A fitted model's guesses for materials that may not exist:

ML-r2SCAN+U run on trigonal RbNiIO6 (P312, No. 149) finished: predicted band gap with spin-orbit coupling = 1.88 eV
ML-r2SCAN run on triclinic LaFeSn2 (P-1, No. 2) finished: highest plasma frequency = 2.11 eV
ML-r2SCAN run on trigonal Ba3ZnRu2O9 (P-3m1, No. 164) finished: electron mass (along c) = 5.8 m_e
ML-r2SCAN run on monoclinic In3Np2ZrSe6 (C2/m, No. 12) finished: density = 6.67 g/cm³